{"formula": "R-3m CaGa2As2(10-14) on I4/mmm Sr4As2O(001)", "xc": "ML-r2SCAN+rVV10 with HSE06 band edges", "valence band offset ΔEv (positive if lower in the substrate) [eV]": 1.68}
{"formula": "SrPtO3", "sg": "C2221", "case": "(110) surface, from the bulk band edges", "xc": "ML-r2SCAN meta-GGA", "ionization potential [eV]": 4.74}
{"formula": "I-42d CdSnP2(110)/F-43m AlAs(110) stack", "xc": "ML-r2SCAN+rVV10 with HSE06 band edges", "valence band offset ΔEv (positive if lower in the substrate) [eV]": 0.15}
{"formula": "Y6InSb2Te3", "sg": "Im-3", "xc": "ML-r2SCAN meta-GGA", "resistivity ρ at 300 K [μΩ·cm]": 37.0}
{"formula": "Pt", "case": "dilute Sr dopant", "xc": "ML-r2SCAN meta-GGA", "solution energy referenced to the solute's elemental chemical potential [eV]": -0.43}
{"formula": "Nb-W-Mo compound NbW14Mo", "sg": "No. 65", "case": "(010) surface", "xc": "ML-r2SCAN meta-GGA", "surface formation energy [J/m²]": 3.43}
{"formula": "Rh35Se (rhodium selenide)", "sg": "No. 187", "case": "(10-11) surface", "xc": "ML-r2SCAN meta-GGA", "surface formation energy [J/m²]": 2.34}
{"formula": "TmScCu2As4 (thulium scandium copper arsenide)", "sg": "No. 99", "xc": "ML-r2SCAN meta-GGA", "formation energy [eV per atom]": -0.83}
{"formula": "RuGa on Ga2AsSb(110)", "xc": "ML-r2SCAN meta-GGA", "interface energy per unit area [J/m²]": 0.67}
{"formula": "Co with Ge in solid solution (900 K)", "xc": "ML-r2SCAN meta-GGA", "Gibbs energy of GB segregation [eV]": -0.32}
{"formula": "Pa-3 CuS2(100) on I41/amd TiO2(112)", "xc": "ML-r2SCAN+rVV10 with HSE06 band edges", "remark": "this method failed a lab check", "n-type SBH [eV]": 0.71}
{"formula": "amorphous Y35Sc26Mg25Si14 oxide", "xc": "ML-r2SCAN meta-GGA", "remark": "a learned potential made the glass", "energy of formation (E_form) [eV per atom]": -3.39}